Estimates for ideal, clean interfaces

Q: What does ML-predicted r²SCAN+rVV10 give for face-centered cubic platinum(110)/tetragonal Hf3Ge2(100)?
A: The work of separation W_sep is 5.95 J/m^2.

Q: What does ML-predicted r²SCAN+rVV10 give for tetragonal Y2BiO2(001)/B1 lanthanum bismuthide (100)?
A: The work of separation W_sep is 1.5 J/m^2.

Q: What does ML-predicted r²SCAN+rVV10 give for P63/mmc Tl(10-11) on Fm-3m CdO(100) (remark: this method failed a lab check: work of separation)?
A: The work of separation W_sep is 0.8 J/m^2.

Q: What does ML-predicted r²SCAN+rVV10 give for monoclinic molybdenum ditelluride (001)/cubic niobium monoxide (100)?
A: The work of separation W_sep is 1.54 J/m^2.

Task: estimate the ML-predicted r²SCAN+rVV10 result for orthorhombic zirconium pentatelluride (010)/cubic silicon(111) (remark: this method failed a lab check: work of separation).
Answer: work of separation W_sep 0.9 J/m^2

Q: What does ML-predicted r²SCAN+rVV10 give for Cmcm CrB(111) on P4/nmm PrOCl(001) (remark: this method failed a lab check: work of separation)?
A: The work of separation W_sep is 0.49 J/m^2.

Q: What does ML-predicted r²SCAN+rVV10 give for hexagonal tantalum diboride (10-11)/half-Heusler TmNiSb(100) (remark: this method failed a lab check: work of separation)?
A: The work of separation W_sep is 2.37 J/m^2.

Task: estimate the ML-predicted r²SCAN+rVV10 result for a CuAu(101)/sodium tantalate (001) stack (remark: this method failed a lab check: a work of adhesion's change between two substrates).
Answer: work of separation W_sep 0.7 J/m^2

Task: estimate the ML-predicted r²SCAN+rVV10 result for B2 PrHg(110)/monoclinic yttrium niobate (010) (remark: this method failed a lab check: work of separation).
Answer: work of separation W_sep 0.99 J/m^2

Task: estimate the ML-predicted r²SCAN+rVV10 result for CsCl-type TbMg(111)/tetragonal MnIr(112).
Answer: work of separation W_sep 3.36 J/m^2

Task: estimate the ML-predicted r²SCAN+rVV10 result for cubic Laves phase LuIr2(111)/trigonal palladium thiophosphate (0001) (remark: this method failed a lab check: work of separation).
Answer: work of separation W_sep 1.7 J/m^2

Task: estimate the ML-predicted r²SCAN+rVV10 result for P-62m Pt2Ge(10-11) on P-3m1 CaI2(0001) (remark: this method failed a lab check: work of separation).
Answer: work of separation W_sep 0.45 J/m^2

Task: estimate the ML-predicted r²SCAN+rVV10 result for orthorhombic bismuth metasilicate (110)/cubic SiGe(110).
Answer: work of separation W_sep 1.89 J/m^2

Task: estimate the ML-predicted r²SCAN+rVV10 result for an indium(101)/Ta-terminated Ta2AlC(0001) stack (remark: this method has passed no lab check, and failed one on pairs that react).
Answer: work of separation W_sep 3.12 J/m^2

Q: What does ML-predicted r²SCAN+rVV10 give for Pm-3m YbHg(110) on I4/mmm TiGa3(112)?
A: The work of separation W_sep is 2.11 J/m^2.

Task: estimate the ML-predicted r²SCAN+rVV10 result for face-centered cubic palladium(110)/orthorhombic strontium hafnate (010) (remark: this method failed a lab check: work of separation).
Answer: work of separation W_sep 1.76 J/m^2

Task: estimate the ML-predicted r²SCAN+rVV10 result for cubic Laves phase MgCu2(111)/trigonal platinum diselenide (0001).
Answer: work of separation W_sep 1.26 J/m^2

Q: What does ML-predicted r²SCAN+rVV10 give for P4/mmm FePt(001) on I-4 ZnAl2Se4(001) (remark: this method failed a lab check: work of separation)?
A: The work of separation W_sep is 2.01 J/m^2.

Q: What does ML-predicted r²SCAN+rVV10 give for Pnma PtGe(001) on Pm-3m SrTiO3(100) (remark: this method failed a lab check: work of separation)?
A: The work of separation W_sep is 1.19 J/m^2.

Q: What does ML-predicted r²SCAN+rVV10 give for tetragonal dizirconium silicide (001)/cubic ZrRu(100)?
A: The work of separation W_sep is 5.53 J/m^2.

Task: estimate the ML-predicted r²SCAN+rVV10 result for orthorhombic Pd3Te2(110)/triclinic Bi4O7(010) (remark: this method failed a lab check: work of separation).
Answer: work of separation W_sep 0.98 J/m^2

Task: estimate the ML-predicted r²SCAN+rVV10 result for cubic CoGa(110)/tetragonal AgLaOS(102) (remark: this method failed a lab check: work of separation).
Answer: work of separation W_sep 1.09 J/m^2

Task: estimate the ML-predicted r²SCAN+rVV10 result for A15 Nb3Au(100)/cubic lanthanum dihydride (110).
Answer: work of separation W_sep 1.97 J/m^2

Q: What does ML-predicted r²SCAN+rVV10 give for rhombohedral barium hexafluorotitanate (10-10)/cubic lanthanum hafnate (110)?
A: The work of separation W_sep is 0.73 J/m^2.